Machine-learning estimates, not calculations

1. zinc-blende ZnS (F-43m), tin–hydrogen complex (Sn_{Zn}–Hᵢ): ML-estimated HSE06 complex binding energy for Sn_{Zn}× + Hᵢ′ ⇌ (Sn_{Zn}-Hᵢ)′ (isolated defects minus complex) 0.68 eV
2. IGZO (P2/m), beryllium–manganese complex (Beᵢ–Mnᵢ), ordered alloy: surrogate HSE06 (remark: shallow levels aren't counted) trap level Et − Ev (+6/+5) 0.04 eV